Estimated by a model fitted to DFT

CsCl-type SmRh (110) on top of tetragonal TiAl3 (112); ML-estimated r2SCAN+rVV10; ideal work of separation: 2.9 J m⁻²
cubic Fe (110) on top of rutile IrO2 (100); ML-estimated r2SCAN+rVV10; ideal work of separation: 3.73 J m⁻²
rhombohedral NiS (11-20) on top of CsCl-type LiTl (110); ML-estimated r2SCAN+rVV10; ideal work of separation: 1.54 J m⁻²
4H SiC(11-20) on P21/m TiS3(001); ML-estimated r2SCAN+rVV10; ideal work of separation: 0.86 J m⁻²
tetragonal Zr3Te (101) on top of trigonal MgBr2 (0001); ML-estimated r2SCAN+rVV10 (remark: this method failed a lab check: work of separation); ideal work of separation: 0.42 J m⁻²
α-Al (111) on top of layered LiNbO2 (0001); ML-estimated r2SCAN+rVV10 (remark: this method failed a lab check: work of separation); ideal work of separation: 0.67 J m⁻²
P2/c LuTaO4(010) on C2/c PrNbO4(22-1); ML-estimated r2SCAN+rVV10; ideal work of separation: 1.49 J m⁻²
orthorhombic Nb2B3 (010) on top of tetragonal Ni3P (110); ML-estimated r2SCAN+rVV10; ideal work of separation: 3.9 J m⁻²
hexagonal Zn (0001) on top of cuprite Cu2O (111); ML-estimated r2SCAN+rVV10 (remark: this method failed a lab check: work of separation); ideal work of separation: 1.33 J m⁻²
Fdd2 Y3Ge5(010) on P21/m ZrSe3(001); ML-estimated r2SCAN+rVV10 (remark: this method failed a lab check: work of separation); ideal work of separation: 0.95 J m⁻²
rhombohedral RbLaO2 (0001) on top of hexagonal MoTe2 (0001); ML-estimated r2SCAN+rVV10; ideal work of separation: 0.28 J m⁻²
cubic LaZn (110) on top of monoclinic Pt3Si (110); ML-estimated r2SCAN+rVV10; ideal work of separation: 3.36 J m⁻²
cubic TiIr3 (100) on top of α-MoGe2 (101); ML-estimated r2SCAN+rVV10; ideal work of separation: 4.2 J m⁻²
cubic RuAl (111) on top of rhombohedral HgIn (10-14); ML-estimated r2SCAN+rVV10; ideal work of separation: 3.1 J m⁻²
I4/mmm WSi2(101) on R-3m PtCoO2(01-12); ML-estimated r2SCAN+rVV10; ideal work of separation: 2.6 J m⁻²
Pnma IrGe(001) on P4/mmm K2PdCl4(201); ML-estimated r2SCAN+rVV10 (remark: this method failed a lab check: work of separation); ideal work of separation: 0.48 J m⁻²